# Approximate values from a learned model

We ran ML-r²SCAN on Ca2ScPd2 (C2/c, monoclinic) and found that its plasma frequency ωp is 2.67 eV.
When the (10-17) surface of RbErTe2 (R-3m, rhombohedral) is calculated with ML-r²SCAN, the surface energy σ is 0.32 J/m^2.
When Hf3Pb on a-SiO2 is calculated with ML-r²SCAN (remark: a learned potential made the glass), the work of separation with slabs frozen at the interface geometry is 0.96 J/m^2.
When the Cd0.0625Mg0.9375Se/InAs0.3125P0.6875 heterojunction on a (001) In0.49Ga0.51As substrate is calculated with ML-HSE06+SOC (remark: this method failed a lab check), the conduction band offset of InAs0.3125P0.6875 with respect to Cd0.0625Mg0.9375Se is -0.83 eV.
We ran ML-r2SCAN+rVV10 on the neutral silver vacancy in Fr6Ag3Ta2SbTe8Se4 (Fddd, orthorhombic) (μ_Ag at the Ag-rich limit) and found that its E_form is 1.21 eV.
When the (001) surface of NiPtS2Cl2 (P2/m) (from the bulk band edges) is calculated with ML-r2SCAN+rVV10, the IP is 6.63 eV.
We ran ML-r2SCAN with HSE06 band edges on interstitial Ni in SrAl2Sb2O7 (R32) (in the growth that favours it most) (remark: further charges may be stable) and found that its defect formation energy at mid-gap is 2.21 eV.
When Mn3TlSnO8 (R3) is calculated with ML-r2SCAN+U, the B0 is 146 GPa.